{"compound": "Rb3SmSb2", "space_group": "Ibam", "method": "ML-r2SCAN+rVV10", "mean electron effective mass [m_e]": 0.54}
{"compound": "AgGeF₅", "space_group": "No. 15", "system": "at a temperature of 300 K", "method": "ML-r2SCAN", "isotopically pure lattice thermal conductivity [W/(m K)]": 1.11}
{"compound": "Sr₂Ti₅O₉ (101) surface", "space_group": "No. 123", "method": "ML-r2SCAN", "surface energy [J/m2]": 1.33}
{"compound": "Ta₅Sb₄/AlGaN₂ (0001) metal-semiconductor junction", "method": "ML-r2SCAN with HSE06 band edges", "remark": "this method failed a lab check", "electron barrier [eV]": 1.24}
{"compound": "gallium oxide (011̄2) (corundum structure) with a scandium (0001) overlayer", "method": "ML-r2SCAN+rVV10", "remark": "this method failed a lab check", "work of separation [J/m²]": 3.87}
{"compound": "Mn₄CO₄(TeO₃)I₂", "space_group": "No. 11", "method": "ML-r2SCAN+U+rVV10", "remark": "without LO-TO splitting", "highest zone-center phonon frequency [cm-1]": 1600}
{"compound": "La₄NiIr₃", "space_group": "No. 25", "method": "ML-r2SCAN", "plasma frequency [eV]": 3.54}
{"compound": "CaSn on top of amorphous hafnium silicate", "method": "ML-r2SCAN", "remark": "a learned potential made the glass; this method failed a lab check", "effective work function [eV]": 3.67}
{"compound": "RbYS₂ (101̄4) [R3̄m] on top of alumina (112̄3) [R3̄c], lattice match 4", "method": "ML-r2SCAN+rVV10", "remark": "this method failed a lab check", "work of separation [J/m²]": 1.33}
{"compound": "Lu₄Cu₂O₇", "space_group": "No. 11", "system": "C substituting for O (CO)", "method": "ML-r2SCAN with HSE06 band edges", "remark": "further charges may be stable", "transition level above valence band (0/-1) [eV]": 1.74}
{"compound": "Ca7La4Y2HfBi2O21", "space_group": "Cm", "method": "ML-r2SCAN", "hole mass [m_e]": 1.99}
{"compound": "vanadium pentoxide (001) (shcherbinaite structure) with a molybdenum (110) overlayer", "method": "ML-r2SCAN+rVV10 with HSE06 band edges", "electron barrier [eV]": 0.38}
{"compound": "LiSi (111) surface", "space_group": "No. 10", "method": "ML-r2SCAN", "work function [eV]": 3.55}
{"compound": "Hf₄CNS₂", "space_group": "No. 164", "method": "ML-r2SCAN", "bulk modulus [GPa]": 189}
{"compound": "Ba2YV3O8", "space_group": "P2/c", "method": "ML-r2SCAN+U", "bulk modulus [GPa]": 128}
{"compound": "NaCu₃Sb₂", "space_group": "No. 12", "system": "Cu vacancy migration, path: the easiest", "method": "ML-r2SCAN on a learned potential's paths", "migration barrier [eV]": 0.56}
{"compound": "DyNiPtO₄", "space_group": "No. 5", "method": "ML-r2SCAN+U", "mean electron effective mass [m_e]": 2.27}
{"compound": "C₁₄H₈N₆S₂ (110) surface", "space_group": "No. 2", "system": "from the bulk band edges", "method": "ML-r2SCAN", "ionization energy [eV]": 5.84}
{"compound": "GeRu2O5", "space_group": "P63/mmc", "method": "ML-r2SCAN", "plasma frequency [eV]": 2.04}
{"compound": "Ca₂ThPo₃Te₄Pb₄", "space_group": "No. 10", "method": "ML-r2SCAN+rVV10", "mean electron effective mass [m_e]": 0.33}
{"compound": "ordered ScSe₀.₅Te₀.₅ (101̄0) surface", "space_group": "No. 194", "method": "an ML model of the study of adsorption in HSE06 (starting from r2SCAN's structures)", "adsorption energy of Cl by HSE06 [eV]": -2.54}
{"compound": "bilayer of AgInP₂Te₆", "method": "ML-r2SCAN+rVV10", "remark": "this method failed a lab check", "work of separation [J/m²]": 0.289}
{"compound": "Sn₂AgBi", "space_group": "No. 123", "method": "ML-r2SCAN+rVV10", "plasma frequency [eV]": 8.13}
{"compound": "Ba₄TeSe₂S (110) surface", "space_group": "No. 74", "system": "from the bulk band edges", "method": "ML-r2SCAN+rVV10", "ionization energy [eV]": 4.59}